Estimates, from a fitted model

# ML-estimated volume per atom [Å³]; ML-estimated shear modulus [GPa]
K<sub>4</sub>SiS<sub>4</sub> (space group P-43n, no. 218) is 28, 9
Ba6Li2V12Pb3O40 (space group P-1) is 15.1, 25
Pd5GaSi3 is 14.3, 50
Na<sub>4</sub>H<sub>30</sub>Te<sub>2</sub>O<sub>23</sub> is 8.9, 14
LaCuBi is 26, 36
PrPt<sub>2</sub>N<sub>2</sub>Si is 14.9, 68
Rb<sub>2</sub>KDyBr<sub>6</sub> is 38, 6.9
RbY2CuMn4 is 24, 20
ErSc<sub>3</sub>(BO<sub>3</sub>)<sub>4</sub> is 10.6, 68
EuOs<sub>4</sub>P<sub>12</sub> is 15.6, 100
Ca<sub>5</sub>As<sub>0.15</sub>Au<sub>2.85</sub> is 28, 15
BaZnSeO (space group P6<sub>3</sub>mc, no. 186) is 23, 28
SrLi8O5 is 9.7, 59
BaLu2O4 (space group Pnma) is 15.0, 68
GaIr<sub>3</sub>As is 14.8, 78
Mg<sub>4</sub>Ni<sub>7</sub>As<sub>6</sub> is 14.6, 41
Rb<sub>2</sub>FePS<sub>5</sub> is 27, 10
Nd<sub>2</sub>O<sub>14</sub>Ru<sub>4</sub>W is 12.0, 61
Si<sub>2</sub>Pb<sub>3</sub>S<sub>7</sub> is 24, 16
Nd<sub>2</sub>InSn<sub>2</sub> is 28, 28
LiKMnSO5 is 12.8, 26
Cs3P11 is 31, 7.3
La<sub>2</sub>InSb<sub>3</sub> is 30, 30
GeNiIn is 16.7, 46